Learned estimates of DFT results for real and hypothetical materials

1. BaMgAlPb2 [I-4m2]: ML-r2SCAN interband imaginary permittivity ε″ at 1.5 eV 19
2. orthorhombic YIrAl [Imma, No. 74]: ML-r2SCAN interband imaginary permittivity ε″ at 1.5 eV 20
3. hexagonal As₂SnTe₂ [P6₃/mmc, No. 194]: ML-r2SCAN+rVV10 interband imaginary permittivity ε″ at 1.5 eV 28
4. monoclinic Y₃NiPd [P2₁/m, No. 11]: ML-r2SCAN interband imaginary permittivity ε″ at 1.5 eV 22
5. Ca2RhPd [P4/mmm]: ML-r2SCAN interband imaginary permittivity ε″ at 1.5 eV 18
6. trigonal TiGa₂CoN [P3̄m1, No. 164]: ML-r2SCAN interband imaginary permittivity ε″ at 1.5 eV 22
7. CrGaCuHIr3 [P63mc]: ML-r2SCAN interband imaginary permittivity ε″ at 1.5 eV 36
8. tetragonal Sc₅RhPt₄ [P4/mmm, No. 123]: ML-r2SCAN interband imaginary permittivity ε″ at 1.5 eV 9
9. orthorhombic ScNi₄B₂ [Cmmm, No. 65]: ML-r2SCAN interband imaginary permittivity ε″ at 1.5 eV 31
10. Cd2GeAsP [P21/m]: ML-r2SCAN+rVV10 interband imaginary permittivity ε″ at 1.5 eV 7
11. monoclinic Ti₆TaNb₂ [C2/m, No. 12]: ML-r2SCAN interband imaginary permittivity ε″ at 1.5 eV 27
12. orthorhombic SrScIn [Pnma, No. 62]: ML-r2SCAN interband imaginary permittivity ε″ at 1.5 eV 25
13. Ba3Pd3Cu8 [Immm]: ML-r2SCAN interband imaginary permittivity ε″ at 1.5 eV 17
14. Zr3PdPt2Zn2La [Amm2]: ML-r2SCAN interband imaginary permittivity ε″ at 1.5 eV 22
15. orthorhombic TaMnAl [Amm2, No. 38]: ML-r2SCAN interband imaginary permittivity ε″ at 1.5 eV 35
16. tetragonal Sc₂CoGaC [P4/mmm, No. 123]: ML-r2SCAN interband imaginary permittivity ε″ at 1.5 eV 20
17. rhombohedral TiF [R3̄m, No. 166]: ML-r2SCAN+U+rVV10 interband imaginary permittivity ε″ at 1.5 eV 6
18. tetragonal Ti₂WSn [P4/mmm, No. 123]: ML-r2SCAN interband imaginary permittivity ε″ at 1.5 eV 27
19. rhombohedral La₄Zn₂In [R3̄m, No. 166]: ML-r2SCAN interband imaginary permittivity ε″ at 1.5 eV 28
20. TiNbMn4 [P2/m]: ML-r2SCAN+rVV10 interband imaginary permittivity ε″ at 1.5 eV 34
21. orthorhombic Sc₃TiAlN₅ [Imm2, No. 44]: ML-r2SCAN+rVV10 interband imaginary permittivity ε″ at 1.5 eV 1.5
22. tetragonal Ca₅Zn₄Al [P4/mmm, No. 123]: ML-r2SCAN interband imaginary permittivity ε″ at 1.5 eV 6
23. monoclinic Ni₁₈Bi₂RuPt₂Rh [Cm, No. 8]: ML-r2SCAN interband imaginary permittivity ε″ at 1.5 eV 37
24. Ba2Cu3AlB4 [P-4m2]: ML-r2SCAN interband imaginary permittivity ε″ at 1.5 eV 15
25. tetragonal CaLaIn₂ [I4/mmm, No. 139]: ML-r2SCAN interband imaginary permittivity ε″ at 1.5 eV 26
26. trigonal MnMo₃Si₈ [P3̄m1, No. 164]: ML-r2SCAN interband imaginary permittivity ε″ at 1.5 eV 10
27. ScMn4Al8 [I4/mmm]: ML-r2SCAN interband imaginary permittivity ε″ at 1.5 eV 25
28. tetragonal Al₄In₆Sb₅S₅ [P4/mmm, No. 123]: ML-r2SCAN+rVV10 interband imaginary permittivity ε″ at 1.5 eV 9
29. Nb4TiC2N [P-6m2]: ML-r2SCAN interband imaginary permittivity ε″ at 1.5 eV 27
30. monoclinic Zr₄Te₅S [C2/m, No. 12]: ML-r2SCAN interband imaginary permittivity ε″ at 1.5 eV 21
31. Ca2Hf2N3 [C2/m]: ML-r2SCAN interband imaginary permittivity ε″ at 1.5 eV 9
32. tetragonal Hf₂ZrNi [P4/mmm, No. 123]: ML-r2SCAN interband imaginary permittivity ε″ at 1.5 eV 32